ML-r²SCAN predicts that tetragonal La$_{4}$CuIn$_{3}$ (P4/mmm, no. 123) has a plasma frequency of 3.10 eV.
ML-r2SCAN, quasi-harmonic to first order predicts that cubic Ba$_{2}$Mn$_{3}$Fe (P4$_{3}$32, no. 212) has a mean linear thermal expansion at 300 K by r2SCAN of 18.0 10⁻⁶/K.
ML-HSE06+D3 gives rhombohedral AsSI (R3m, no. 160) an estimated band gap of 1.67 eV.
ML-r²SCAN predicts that monoclinic Lu$_{2}$MnVO$_{6}$ (P2$_{1}$/c, no. 14) (at 300 K) has an isotopically pure lattice thermal conductivity of 4.0 W/(m K).
ML-HSE gives triclinic Lu$_{5}$La$_{11}$O$_{24}$ (P1, no. 1) an estimated band gap of 4.98 eV.
ML-r²SCAN gives tetragonal Ni$_{7}$AlSi$_{2}$ (103) (I4/mmm, no. 139) a surface energy of 2.23 J/m².
ML-r2SCAN+rVV10 predicts that a-SnO$_{2}$-ZnO-In$_{2}$O$_{3}$ (36.5 mol% ZnO and 10.5 mol% In$_{2}$O$_{3}$, balance SnO$_{2}$) (remark: a learned potential made the glass) has a Young's modulus of 116 GPa.
ML-r2SCAN+rVV10 gives monoclinic Sb$_{2}$AsS$_{2}$(20-1) with an orthorhombic ZnSiN$_{2}$(010) overlayer (remark: this method failed a lab check) a work of separation of 0.62 J/m².
ML-r²SCAN gives (Pb,Zr)O$_{x}$-inserted amorphous SiO$_{2}$/HfO$_{2}$ (inserted cations: 75% Pb, 25% Zr) (remark: a learned potential made the glass; this method failed a lab check; the HfO2 is largely crystalline) a threshold shift of -0.726 V.
ML-r2SCAN with HSE06 band edges predicts that the point defect Li$_\text{Mg}$ in wurtzite-stannite Cu$_{2}$MgSiSe$_{4}$ (remark: further charges may be stable) has a transition level above valence band (0/-1) of 0.09 eV.
ML-r2SCAN+rVV10 predicts that ML GaTe on a ZrSiS electrode has a unrelaxed work of separation of 0.29 J/m².
ML-r²SCAN gives the (100) surface of Ru2GeSi (P21) a surface energy of 1.82 J/m².